compound, space group, system, functional, surface energy per unit area [J/m²]
Ir3Te2, Cmcm, (010)-oriented surface, ML-r²SCAN, 0.19
Be2Ru, Fd-3m, (210)-oriented surface, ML-r²SCAN, 2.88
kesterite ZnCu2GeTe4, -, (110)-oriented surface, ML-r²SCAN, 0.45
Mo2O5, Cmmm, (010)-oriented surface, ML-r²SCAN, 0.51